Surrogate-model predictions

ML-HSE06 predicts that Ti at a Zr site beside Ti on the Zr site in baddeleyite (ZrO2) (remark: shallow levels aren't counted) has a transition level for 0/-1 relative to the VBM of 3.68 eV.

ML-HSE06 predicts that a nearest-neighbor pair of W at a Ti site and Al in place of one Ti atom in tetragonal SrTiO3 [I4/mcm] (remark: shallow levels aren't counted) has a thermodynamic charge transition level (+3/+1) from the valence band of 0.31 eV.

surrogate HSE06 predicts that the Ba_Hf-Sr_Hf pair in monoclinic HfO2 [P21/c] (remark: shallow levels aren't counted) has a transition level above valence band (-2/-4) of 2.27 eV.

ML-predicted HSE06 predicts that an extra Cu atom between lattice sites directly beside the C-on-O substitution in fluorite CeO2 (remark: shallow levels aren't counted) has a 0/-1 level relative to the VBM of 2.53 eV.

ML-HSE06 predicts that selenium substituting for oxygen paired with tin at a zinc site in wurtzite ZnO (remark: shallow levels aren't counted) has a +2/+1 thermodynamic level (from VBM) of 2.34 eV.

surrogate HSE06 gives the C_O-Li_Al complex in α-Al2O3 (remark: shallow levels aren't counted) a ε(+5/+4) referenced to the valence band edge of 0.39 eV.

ML-estimated HSE06 gives Hf on Ga's site next to a vacancy of Ga in wurtzite GaN (remark: shallow levels aren't counted) an energy of the +1/0 transition above the valence band top of 0.79 eV.

ML-predicted HSE06 gives the B_Hf-Y_Hf pair in Hf0.5Zr0.5O2 in hafnia's polar orthorhombic form, with Hf and Zr in alternate (001) planes (remark: shallow levels aren't counted) a transition level above valence band (+1/0) of 0.69 eV.

estimated HSE06 gives S substituting for O adjacent to P substituting for Si in α-quartz SiO2 (remark: shallow levels aren't counted) an energy of the +1/-1 transition above the valence band top of 5.55 eV.

ML-HSE06 gives a complex of a B_Mo substitution and substitutional carbon on the sulfur sublattice in bulk 2H-MoS2 (remark: shallow levels aren't counted) an energy of the +1/0 transition above the valence band top of 0.09 eV.

ML-HSE06 predicts that the Be_C-Sb_C pair in 4H-SiC (remark: shallow levels aren't counted) has a thermodynamic 0/-1 level above the valence band of 1.49 eV.

ML-HSE06 predicts that Sb on Si's site next to interstitial Fe in silicon (remark: shallow levels aren't counted) has a thermodynamic +2/+1 level above the valence band of 0.34 eV.

ML-estimated HSE06 predicts that the first-neighbour pair formed by one N atom in an interstitial position and interstitial H in quartz-type GeO2 (remark: shallow levels aren't counted) has a transition level above valence band (+1/0) of 1.78 eV.

estimated HSE06 predicts that the N_O-Sn_Mg complex in rock-salt MgO (remark: shallow levels aren't counted) has a transition level above valence band (+2/+1) of 0.72 eV.

estimated HSE06 predicts that Mo on the In site next to a vacancy on the In site in zinc-blende InP [F-43m] (remark: shallow levels aren't counted) has a 0/-1 ionization level above the VBM of 0.93 eV.

ML-predicted HSE06 gives W substituting for Hf in the first coordination shell of Na at a site normally held by Hf in zircon-type HfSiO4 (remark: shallow levels aren't counted) a transition level above valence band (-3/-4) of 6.59 eV.

ML-HSE06 predicts that the Nb_B substitutional defect and O at a site normally held by N side by side in h-BN (remark: shallow levels aren't counted) has an energy of the +3/+2 transition above the valence band top of 0.35 eV.

estimated HSE06 gives the Cd_Y-N_O pair in cubic Y2O3 (remark: shallow levels aren't counted) a transition level above valence band (+2/+1) of 1.94 eV.

ML-predicted HSE06 gives the B_La-V_La pair in rhombohedral LaAlO3 (remark: shallow levels aren't counted) a thermodynamic charge transition level (+2/+1) from the valence band of 0.23 eV.

ML-estimated HSE06 gives the Si_Zn-C_i complex in zinc-blende ZnSe (remark: shallow levels aren't counted) an energy of the +1/0 transition above the valence band top of 1.99 eV.

surrogate HSE06 gives a single Li interstitial directly beside an interstitial F atom in β-Ga2O3 (remark: shallow levels aren't counted) a thermodynamic charge transition level (+2/+1) from the valence band of 0.21 eV.

ML-HSE06 predicts that Mg on W's site next to interstitial Na in bulk 2H-WSe2 (remark: shallow levels aren't counted) has a +1/0 level relative to the VBM of 0.09 eV.

ML-predicted HSE06 gives a vacancy on the Sn site beside Si on the Sn site in rutile SnO2 (remark: shallow levels aren't counted) a ε(-1/-3) above the valence band maximum of 2.3 eV.

ML-estimated HSE06 gives Sr at a Ca site next to Sr substituting for Ca in CaF2 [Fm-3m] (remark: shallow levels aren't counted) a thermodynamic +1/0 level above the valence band of 0.81 eV.

estimated HSE06 gives Hf in place of one Al atom paired with Na at an Al site in wurtzite AlN [P63mc] (remark: shallow levels aren't counted) a +1/0 thermodynamic level (from VBM) of 0.8 eV.

estimated HSE06 gives the nearest-neighbour pair of the Cl_i defect and F substituting for As in zinc-blende BAs (remark: shallow levels aren't counted) a (+1/0) level measured from the valence band maximum of 0.95 eV.

ML-HSE06 gives Be on the Ga sublattice paired with one H atom in an interstitial position at nearest-neighbour distance in zinc-blende GaAs [F-43m] (remark: shallow levels aren't counted) a position of the 0/-2 level above the VBM of 1.34 eV.

estimated HSE06 gives K at an interstitial site and O at a site normally held by N side by side in β-Si3N4 (remark: shallow levels aren't counted) a thermodynamic charge transition level (+2/0) from the valence band of 2.91 eV.

ML-predicted HSE06 gives the Ga_S substitutional defect immediately neighbouring the La-on-Zn substitution in zinc-blende ZnS [F-43m] (remark: shallow levels aren't counted) a transition level above valence band (+2/+1) of 0.56 eV.

ML-HSE06 predicts that a complex of Na on the In site and interstitial O in cubic In2O3 (remark: shallow levels aren't counted) has a ε(0/-1) above the valence band maximum of 1.65 eV.

ML-estimated HSE06 predicts that a La_Ga substitution paired with a H_i interstitial in InGaZnO4 [P2/m] (an ordered alloy) (remark: shallow levels aren't counted) has a E(+2/+1) − E_VBM of 0.04 eV.

surrogate HSE06 gives a vacancy of Te next to interstitial Li in ZnTe [F-43m] (remark: shallow levels aren't counted) a transition level above valence band (+3/+1) of 0.57 eV.